Crystal  Symmetry  Case  Functional  Remark  Result
Zn3TeSe2(010) surface  Cc, No. 9  from the bulk band edges  ML-r2SCAN+rVV10  -  E_vac − E_VBM 5.7 eV
ML TiS3/TaN(110) interface  -  -  ML-r2SCAN+rVV10 with HSE06 band edges  this method failed a lab check  n-SBH 0.0 eV
junction between Al0.9375Ga0.0625As0.625P0.375 and In0.6875Al0.3125P, (110) orientation, at the in-plane lattice constant of InAs  -  -  ML-HSE06 + spin-orbit coupling  this method failed a lab check  VBO (Al0.9375Ga0.0625As0.625P0.375 − In0.6875Al0.3125P) 0.1 eV
Ta8Mn4Pd9Pt27  Pm  -  ML-r2SCAN  -  modulus of rigidity 89 GPa
ZrB2 in contact with In2AsP(001)  -  -  ML-r2SCAN  -  specific interfacial energy 1.4 J m-2
Ba11Ni6Sn2O23  Pc  -  ML-r2SCAN+U  -  E_form -2.2 eV atom⁻¹
amorphous Y2O3 in contact with Ge  -  -  ML-r2SCAN with hybrid band edges  a learned potential made the glass; this method failed a lab check  ΔE_c (Y2O3 minus Ge) 2.4 eV
VOSi  Cmcm, No. 63  -  ML-HSE06  -  estimated electronic band gap 0.0 eV
Mo2O  Pbcn, No. 60  -  ML-r2SCAN+rVV10  -  modulus of rigidity 95 GPa
amorphous Si75Y25 oxide  -  -  ML-HSE06  a learned potential made the glass  estimated E_g (with band tails) 5.9 eV
InCuBi2O6  P1, No. 1  -  ML-r2SCAN+rVV10  -  bulk modulus K 95 GPa
junction between In0.5Ga0.5As and Cd0.375Mg0.625S0.25Se0.375Te0.375, (001) orientation, at the in-plane lattice constant of InP  -  -  ML-HSE06 + spin-orbit coupling  this method failed a lab check  VBO (In0.5Ga0.5As − Cd0.375Mg0.625S0.25Se0.375Te0.375) 0.7 eV